Estimates for ideal, clean interfaces

{"formula": "YPt₂ (110) [Fd3̄m]/BaB₂Se₆ (001) [Cmce] stack", "xc": "ML-estimated r2SCAN+rVV10", "remark": "this method failed a lab check: work of separation", "work per unit area to separate the interface into two free surfaces [J m-2]": 1.09}
{"formula": "YRh₂ (110) [Fd3̄m]/AlTi₄N₃ (0001) [P6₃/mmc] stack", "xc": "ML-estimated r2SCAN+rVV10", "work per unit area to separate the interface into two free surfaces [J m-2]": 4.7}
{"formula": "P4/mmm MnAl(001) on P-31m Ta2N(11-2-1)", "xc": "ML-estimated r2SCAN+rVV10", "work per unit area to separate the interface into two free surfaces [J m-2]": 4.17}
{"formula": "P4/mmm TiAl(001) on Pnma Sr2Sn(001)", "xc": "ML-estimated r2SCAN+rVV10", "remark": "this method failed a lab check: work of separation", "work per unit area to separate the interface into two free surfaces [J m-2]": 1.74}
{"formula": "I4/m Ga2Te5(100) on Fm-3m Na2O(111)", "xc": "ML-estimated r2SCAN+rVV10", "work per unit area to separate the interface into two free surfaces [J m-2]": 0.31}
{"formula": "Sm₂O₂Se (011̄1) [P3̄m1]/zinc sulfide (100) [F4̄3m] stack", "xc": "ML-estimated r2SCAN+rVV10", "work per unit area to separate the interface into two free surfaces [J m-2]": 0.67}
{"formula": "TmIn₃ (110) [Pm3̄m]/TaMoN (001) [P4/nmm] stack", "xc": "ML-estimated r2SCAN+rVV10", "work per unit area to separate the interface into two free surfaces [J m-2]": 1.63}
{"formula": "lead fluoride (110) [Fm3̄m]/AlGaAs₂ (001) [P4̄m2] [zincblende (100)] stack", "xc": "ML-estimated r2SCAN+rVV10", "work per unit area to separate the interface into two free surfaces [J m-2]": 0.47}
{"formula": "LaGa₂ (101̄2) [P6/mmm]/lead sulfide (110) [Fm3̄m] stack", "xc": "ML-estimated r2SCAN+rVV10", "remark": "this method failed a lab check: work of separation", "work per unit area to separate the interface into two free surfaces [J m-2]": 1.47}
{"formula": "Ir₂Si (001) [Pnma]/vanadium diboride (101̄2) [P6/mmm] stack", "xc": "ML-estimated r2SCAN+rVV10", "work per unit area to separate the interface into two free surfaces [J m-2]": 4.38}
{"formula": "Pd₂B (110) [Pnnm]/Ti₂Se (110) [Pnnm] stack", "xc": "ML-estimated r2SCAN+rVV10", "work per unit area to separate the interface into two free surfaces [J m-2]": 3.09}
{"formula": "Ta-ended ε-TaN-type tantalum nitride (0001)/calcium (111) interface", "xc": "ML-estimated r2SCAN+rVV10", "remark": "this method has passed no lab check, and failed one on pairs that react", "reversible work per unit area to separate the interface into two free surfaces [J m-2]": 3.02}
{"formula": "Ba₂Nb₅O₉ (001) [P4/mmm]/triiron silicide (111) [Fm3̄m] stack", "xc": "ML-estimated r2SCAN+rVV10", "work per unit area to separate the interface into two free surfaces [J m-2]": 2.11}
{"formula": "molybdenum disilicide (110)/calcium (111) interface", "xc": "ML-estimated r2SCAN+rVV10", "remark": "this method has passed no lab check, and failed one on pairs that react", "reversible work per unit area to separate the interface into two free surfaces [J m-2]": 1.97}
{"formula": "SrSn₂As₂ (0001) [R3̄m]/chromium aluminum carbide (0001) [P6₃/mmc] stack", "xc": "ML-estimated r2SCAN+rVV10", "work per unit area to separate the interface into two free surfaces [J m-2]": 1.87}
{"formula": "ditungsten boride (001) [I4/mcm]/V₃B₂ (201) [P4/mbm] stack", "xc": "ML-estimated r2SCAN+rVV10", "work per unit area to separate the interface into two free surfaces [J m-2]": 6.08}
{"formula": "P63/mcm Zr5Si3(10-10) on Fm-3m CaF2(110)", "xc": "ML-estimated r2SCAN+rVV10", "remark": "this method failed a lab check: work of separation", "work per unit area to separate the interface into two free surfaces [J m-2]": 1.22}
{"formula": "barium peroxide (001) [I4/mmm]/lithium cyanamide (101) [I4/mmm] stack", "xc": "ML-estimated r2SCAN+rVV10", "work per unit area to separate the interface into two free surfaces [J m-2]": 0.48}
{"formula": "Ba₃SnO (110) [Pm3̄m]/TiGa₃ (112) [I4/mmm] stack", "xc": "ML-estimated r2SCAN+rVV10", "work per unit area to separate the interface into two free surfaces [J m-2]": 1.01}
{"formula": "P63/mmc AuSn(10-11) on P-6m2 TaN(10-10)", "xc": "ML-estimated r2SCAN+rVV10", "work per unit area to separate the interface into two free surfaces [J m-2]": 0.97}
{"formula": "holmium (0001) [P6₃/mmc]/dinickel silicide (001) [Pnma] stack", "xc": "ML-estimated r2SCAN+rVV10", "work per unit area to separate the interface into two free surfaces [J m-2]": 3.89}
{"formula": "Fm-3m Pb(100) on Pm-3m BaSnO3(110)", "xc": "ML-estimated r2SCAN+rVV10", "remark": "this method failed a lab check: work of separation", "work per unit area to separate the interface into two free surfaces [J m-2]": 0.85}
{"formula": "zirconium dodecaboride (100) [Fm3̄m]/LaCu₂ (101̄1) [P6/mmm] stack", "xc": "ML-estimated r2SCAN+rVV10", "work per unit area to separate the interface into two free surfaces [J m-2]": 3.12}
{"formula": "hafnium ditelluride (0001) [P3̄m1]/copper (110) [Fm3̄m] stack", "xc": "ML-estimated r2SCAN+rVV10", "work per unit area to separate the interface into two free surfaces [J m-2]": 1.13}
{"formula": "thorium dioxide (110)/antimony (0001) interface", "xc": "ML-estimated r2SCAN+rVV10", "remark": "this method failed a lab check: a work of adhesion's change between two substrates", "reversible work per unit area to separate the interface into two free surfaces [J m-2]": 0.49}
{"formula": "BaNb₄O₆ (001) [P4/mmm]/Ta₂Se (001) [P4/nmm] stack", "xc": "ML-estimated r2SCAN+rVV10", "work per unit area to separate the interface into two free surfaces [J m-2]": 0.73}
{"formula": "niobium (110) [Im3̄m]/copper(I) chloride (110) [F4̄3m] stack", "xc": "ML-estimated r2SCAN+rVV10", "remark": "this method failed a lab check: work of separation", "work per unit area to separate the interface into two free surfaces [J m-2]": 2.36}
{"formula": "P-3m1 SrZn2P2(10-11) on Pnnm In4Se3(100)", "xc": "ML-estimated r2SCAN+rVV10", "work per unit area to separate the interface into two free surfaces [J m-2]": 0.77}
{"formula": "P63/mmc Cr2AlC(0001) on Im-3m Mo(111)", "xc": "ML-estimated r2SCAN+rVV10", "work per unit area to separate the interface into two free surfaces [J m-2]": 4.62}
{"formula": "Hf₂Te (100) [C2/m]/dimolybdenum boride (101) [I4/mcm] stack", "xc": "ML-estimated r2SCAN+rVV10", "work per unit area to separate the interface into two free surfaces [J m-2]": 2.86}
{"formula": "titanium trialuminide (112) [I4/mmm]/tin (100) [I4₁/amd] stack", "xc": "ML-estimated r2SCAN+rVV10", "work per unit area to separate the interface into two free surfaces [J m-2]": 1.72}
{"formula": "P6/mmm YCo5(10-10) on Pna21 ZnSiN2(100)", "xc": "ML-estimated r2SCAN+rVV10", "remark": "this method failed a lab check: work of separation", "work per unit area to separate the interface into two free surfaces [J m-2]": 2.55}